Surrogate-model predictions

F-43m AlSb(111)A on P63/mmc BN(0001) by estimated r2SCAN+rVV10 -> ideal work of separation 0.34 J m-2
P6/mmm LaCu2(10-10) on Pm-3m NiAl(110) by estimated r2SCAN+rVV10 -> ideal work of separation 2.73 J m-2
tetragonal InBi(001) on top of hexagonal Ti₂AlC(0001) by estimated r2SCAN+rVV10 -> ideal work of separation 2.61 J m-2
cubic CsBr(110) on top of perovskite LaLuO₃(100) by estimated r2SCAN+rVV10 -> ideal work of separation 0.68 J m-2
tetragonal Ni₃P(101) on top of orthorhombic Cu₃Ge(001) by estimated r2SCAN+rVV10 -> ideal work of separation 2.63 J m-2
Be(0001)/CaF₂(111) (fluorite structure) stack by estimated r2SCAN+rVV10 (remark: this method failed a lab check: a work of adhesion's change between two substrates) -> ideal work of separation 0.43 J m-2
B2 HoMg(110) on top of cubic Rb₂Te(110) by estimated r2SCAN+rVV10 (remark: this method failed a lab check: work of separation) -> ideal work of separation 0.54 J m-2
cubic Cu₃TaSe₄(100) on top of cubic CaS(100) by estimated r2SCAN+rVV10 -> ideal work of separation 0.82 J m-2
rhombohedral NiS(112̄0) on top of rock-salt PaN(111) by estimated r2SCAN+rVV10 -> ideal work of separation 4.21 J m-2
Fm-3m Th(100) on Fd-3m C(110) by estimated r2SCAN+rVV10 (remark: this method failed a lab check: work of separation) -> ideal work of separation 4.71 J m-2
cubic LiBr(110) on top of orthorhombic AgCuS(010) by estimated r2SCAN+rVV10 -> ideal work of separation 0.38 J m-2
cubic PbSe(111) on top of rhombohedral Ca₂AsI(0001) by estimated r2SCAN+rVV10 -> ideal work of separation 0.34 J m-2
Immm K2PtS2(001) on P-43m Cu3TaSe4(100) by estimated r2SCAN+rVV10 -> ideal work of separation 0.8 J m-2
cubic HoTl(110) on top of rhombohedral RbLaS₂(101̄4) by estimated r2SCAN+rVV10 (remark: this method failed a lab check: work of separation) -> ideal work of separation 0.82 J m-2
I4/mcm Ir3Si(001) on Pnma CaTiO3(010) by estimated r2SCAN+rVV10 (remark: this method failed a lab check: work of separation) -> ideal work of separation 2.46 J m-2
tetragonal Ba₃In₂O₆(001) on top of xenotime TbPO₄(110) by estimated r2SCAN+rVV10 -> ideal work of separation 0.75 J m-2
L12 Ni₃Si(100) on top of bcc Cr(100) by estimated r2SCAN+rVV10 -> ideal work of separation 4.21 J m-2
rhombohedral LaAlO₃(112̄0) on top of cubic Ar(110) by estimated r2SCAN+rVV10 -> ideal work of separation 0.19 J m-2
tetragonal LaOF(100) on top of rhombohedral AlF₃(101̄4) by estimated r2SCAN+rVV10 -> ideal work of separation 0.84 J m-2
cubic AcH₂(111) on top of cubic Mo₃Ga(111) by estimated r2SCAN+rVV10 -> ideal work of separation 2.71 J m-2
hexagonal PtSn(101̄0) on top of tetragonal K₂MgH₄(001) by estimated r2SCAN+rVV10 (remark: this method failed a lab check: work of separation) -> ideal work of separation 0.69 J m-2
tetragonal W₂B(211) on top of tetragonal K₂MgH₄(001) by estimated r2SCAN+rVV10 (remark: this method failed a lab check: work of separation) -> ideal work of separation 1.06 J m-2
tetragonal Ni₃P(110) on top of cubic LuPd(111) by estimated r2SCAN+rVV10 -> ideal work of separation 2.75 J m-2
cubic NiAl(110) on top of tetragonal NaMgAs(101) by estimated r2SCAN+rVV10 (remark: this method failed a lab check: work of separation) -> ideal work of separation 1.02 J m-2